Neural-network predictions (not simulated directly):

We ran ML-HSE06 on a learned potential's paths on Sc migration by the interstitial mechanism in ScSb3Te6 (R-3m) (charge: 3, path: the easiest) and found that its migration barrier is 1.04 eV.

When migration of the Ti vacancy in tetragonal TiNbSi₂P₂ (P4mm) (path: the easiest) is calculated with ML-r²SCAN on a learned potential's paths, the migration barrier is 2.77 eV.

When Ca migration by the vacancy mechanism in CaTcO4 (P21/c) (charge: 3, path: the easiest) is calculated with ML-HSE06 on a learned potential's paths, the migration barrier is 1.16 eV.

We ran ML-r²SCAN with HSE06 band edges on interstitial Co in CaF2 (Pnma) (in the growth that favours it most) (remark: further charges may be stable) and found that its defect formation enthalpy with the Fermi energy at midgap is 3.96 eV.

We ran ML-r²SCAN+U on orthorhombic Mn₂ZnFeF₁₀ (Immm) and found that its predicted Eg is 0.56 eV.

We ran ML-r2SCAN on orthorhombic BaPt₅Co₃ (Cmcm) and found that its free-carrier plasma frequency is 3.05 eV.

When Al (111) deposited on Sc₂O₃ (110) is calculated with ML-r²SCAN+rVV10 with HSE06 band edges, the φBn is 1.45 eV.

We ran ML-r²SCAN+rVV10 on the (013) surface of ZrTiCo2Sb2 (Pm) and found that its VBM depth below vacuum is 4.15 eV.